Provenance: each value below was estimated by a machine-learned model emulating the named method, and none was calculated or measured. Some random noise has been added.

ML-predicted r²SCAN predicts the segregation energy (negative when the best interface site is more stable than a site inside the semiconductor) for Li (bcc) on Si(001) with an interstitial Co atom at the interface (remark: an idealized interface) to be -1.7 eV.
For the segregation energy per dopant atom of interstitial Nb at the boundary between Si(110) and a film of IrSi (MnP type) (remark: an idealized interface), ML-predicted r²SCAN yields about -1.5 eV.
For one W atom in an interstitial position in the interfacial region of HfSn/Si(001) (remark: an idealized interface), we find the ML-predicted r²SCAN interfacial segregation energy to be about -2.8 eV.
Property: segregation energy per atom (most stable interface position minus a position inside the semiconductor); system: an interstitial Mo atom in the interfacial region of TiSi/SiGe(001) (remark: an idealized interface); ML-predicted r²SCAN value: -2.48 eV.
This section concerns an extra Ru atom between lattice sites placed at the a-Y₂Zr₂O₇-on-Si₃Ge(001) interface (remark: an idealized interface; a learned potential made the glass), whose bulk-to-interface segregation energy in ML-predicted r²SCAN is -0.3 eV.
Modelling one Te atom in place of a host Ge atom placed at the Pt₂Ga₃ (relaxed from COD 7221119)-on-Ge(001) interface (remark: an idealized interface) with ML-predicted r²SCAN, one finds that the bulk-to-interface transfer energy (dopant energy at the best interface site minus that in the semiconductor) is about -2.32 eV.
When Cr at an interstitial site at the interface between Re₂P and Si(001) (remark: an idealized interface) is treated with ML-predicted r²SCAN, the interface segregation energy (lowest-energy interface site minus semiconductor bulk site) is -2.1 eV.
